Estimates, from a fitted model

Columns: ML-estimated enthalpy of formation [eV/atom]; ML-estimated atomic volume Ω [Å³]
Cr2TeO4 (Fd-3m) | -1.88 12.44
ScB | -0.80 13.27
Ba6ZnTeC4S14 | -1.29 26.1
AuBi2 | -0.02 26.7
thulium bromide (TmBr3) | -2.16 33.7
Fe3ZnO (Pm-3m) | -0.57 11.24
K3Se13 | -0.42 30.2
SnAl4Te7 | -0.56 32.4
ZrFe2N3 | -0.82 10.62
ErIn3(BO3)4 | -2.58 10.76
Hf0.02Ta0.98C0.93 | -0.75 11.08
phosphorus monoxide (PO) | -1.60 16.57
manganese(IV) chloride (MnCl4) | -0.97 24.6
Ce3MoO12Tm3 | -3.59 14.03
Ti2Ag | -0.03 17.21
IrI4 | -0.15 34.6